Compound; Symmetry; System; Method; Ionization potential (IP) [eV]
C₇H₉LiO₉S; P-1, #2; (001) slab, from the bulk band edges; ML-r2SCAN+rVV10; 5.96
ordered CdTe₀.₇₅S₀.₂₅; R3m, #160; (11-20) slab, from the bulk band edges; ML-r2SCAN+rVV10; 5.42
ordered Sc₀.₇₅Ga₀.₂₅N; Pmn2₁, #31; (010) slab, from the bulk band edges; ML-HSE06 hybrid DFT; 4.35
BiNaO₄Ti; P2/c, #13; (100) slab, from the bulk band edges; ML-r2SCAN meta-GGA; 5.14
As₂SiZn; I-42d, #122; (110) slab, from the bulk band edges; ML-HSE06 hybrid DFT; 5.40
YNbO4; C2/c; (010) surface, from the bulk band edges; ML-r2SCAN+U; 7.79
MnNpO₆Rb; P312, #149; (10-11) slab, from the bulk band edges; ML-r2SCAN meta-GGA; 6.16
B₁₄C; P1, #1; (01-1) slab, from the bulk band edges; ML-HSE06 hybrid DFT; 5.86
As₂Cl₁₀O₆Re₂Tl₃; I4/mmm, #139; (103) slab, from the bulk band edges; ML-r2SCAN meta-GGA; 6.20
K2Se5; P212121; (001) surface, from the bulk band edges; ML-HSE06 hybrid DFT; 4.82
AlGa₂InO₆; Pna2₁, #33; (110) slab, from the bulk band edges; ML-HSE06 hybrid DFT; 8.37
BaO₆SiTe; P-31c, #163; (0001) slab, from the bulk band edges; ML-HSE06 hybrid DFT; 4.80
BiKS₂; C2/c, #15; (110) slab, from the bulk band edges; ML-HSE06 hybrid DFT; 4.31
Sr3Al2MoO9; P-3m1; (10-13) surface, from the bulk band edges; ML-r2SCAN meta-GGA; 6.14
Hf₃Mg₂O₈; C2/m, #12; (131) slab, from the bulk band edges; ML-HSE06 hybrid DFT; 8.03
YVO4; C2/m; (001) surface, from the bulk band edges; ML-r2SCAN+U; 7.59
Ba₂CuF₆; Cmce, #64; (100) slab, from the bulk band edges; ML-r2SCAN meta-GGA; 6.87
FrTaB2O6; Pmn21; (100) surface, from the bulk band edges; ML-r2SCAN meta-GGA; 7.07
Ba3Mn2O5; Immm; (001) surface, from the bulk band edges; ML-r2SCAN meta-GGA; 2.08
AlN₃W; Ama2, #40; (010) slab, from the bulk band edges; ML-r2SCAN meta-GGA; 6.23
NbO₄₃Sc₁₄V₁₄; Cc, #9; (22-1) slab, from the bulk band edges; ML-r2SCAN+U; 4.06
F₃Mo; R32, #155; (10-14) slab, from the bulk band edges; ML-HSE06 hybrid DFT; 7.30
GeLaO₆Ta; P312, #149; (0001) slab, from the bulk band edges; ML-r2SCAN meta-GGA; 4.80
CSi; Pa-3, #205; (210) slab, from the bulk band edges; ML-r2SCAN meta-GGA; 5.59
Rb2NaMoF6; Fm-3m; (210) surface, from the bulk band edges; ML-r2SCAN+U; 4.14
Cr₃GaSe₈Sr₂; R-3m, #166; (0001) slab, from the bulk band edges; ML-HSE06 hybrid DFT; 4.46
Co₂O₈Pt₃; P4₃32, #212; (100) slab, from the bulk band edges; ML-HSE06 hybrid DFT; 6.62
K2Ni3Te4; Fddd; (010) surface, from the bulk band edges; ML-HSE06 hybrid DFT; 4.25
Fr3Ca2BiO6; Fddd; (103) surface, from the bulk band edges; ML-HSE06 hybrid DFT; 4.70
HfO₃Sn; P4mm, #99; (100) slab, from the bulk band edges; ML-HSE06 hybrid DFT; 5.09
Be₂Br₁₇In₂Na₂Rb₃Sb₂; P2₁/m, #11; (102) slab, from the bulk band edges; ML-r2SCAN+rVV10; 5.80
GeO₃Pb; Amm2, #38; (100) slab, from the bulk band edges; ML-HSE06 hybrid DFT; 6.42